Task: estimate the ML-r2SCAN result for CrNi2Pd9 (P4/mmm).
Answer: enthalpy of formation -0.02 eV/atom

Q: What does ML-r²SCAN+U give for Ir3NaCs2O3 (I-4)?
A: The enthalpy of formation is -0.92 eV/atom.

Q: What does ML-r2SCAN give for AgRh4Sc3 (P4/mmm)?
A: The enthalpy of formation is -0.78 eV/atom.

Q: What does ML-r2SCAN give for RhPt4RuZn2 (Cmmm)?
A: The enthalpy of formation is -0.27 eV/atom.

Task: estimate the ML-r²SCAN+rVV10 result for Co2SnAs (Cmcm).
Answer: enthalpy of formation -0.04 eV/atom

Q: What does ML-r2SCAN give for Ba8Cu4Sn14AsAu7 (P-4m2)?
A: The enthalpy of formation is -0.58 eV/atom.

Task: estimate the ML-r²SCAN+rVV10 result for Y6InSi2Gd3 (C2/m).
Answer: enthalpy of formation -0.44 eV/atom

Q: What does ML-r2SCAN give for Ag12Sr24BaSb (P321)?
A: The enthalpy of formation is -0.22 eV/atom.